# Surrogate-model predictions for materials that may not exist

At the ML-DFT (r2SCAN) level, Nb2Mg4La [Cmmm, no. 65] shows a daylight through a 10 nm film of 21.6 %.

At the ML-DFT (r2SCAN) level, MgMo2Ni6 [Fmmm, no. 69] shows a daylight through a 10 nm film of 14.0 %.

At the ML-DFT (r2SCAN) level, Ir6NiCo3In27La9 [Immm, no. 71] shows a daylight through a 10 nm film of 21.5 %.

At the ML-DFT (r2SCAN) level, HfZr3N2 [Amm2] shows a daylight through a 10 nm film of 30.9 %.

According to ML-DFT (r2SCAN), Co7Al4Mg3BaB18 [Pbam, no. 55] has a daylight through a 10 nm film of 27.1 %.

At the ML-DFT (r2SCAN) level, AlZn4Mg2Th [P4/nmm, no. 129] shows a daylight through a 10 nm film of 14.8 %.

According to ML-r2SCAN+U+rVV10, Rb2CrCl4 [I4/mmm] has a daylight through a 10 nm film of 97 %.

At the ML-DFT (r2SCAN) level, Au4VSc [P6/mmm, no. 191] shows a daylight through a 10 nm film of 24.9 %.

According to ML-DFT (r2SCAN), Pt5SrSi2 [Immm, no. 71] has a daylight through a 10 nm film of 24.5 %.

At the ML-r2SCAN+rVV10 level, TiAgS2 [R-3m, no. 166] shows a daylight through a 10 nm film of 57.5 %.

According to ML-DFT (r2SCAN), SrNb5P [R-3, no. 148] has a daylight through a 10 nm film of 19.8 %.

According to ML-DFT (r2SCAN), Sr3Pd2Sb3 [Cmcm] has a daylight through a 10 nm film of 33.6 %.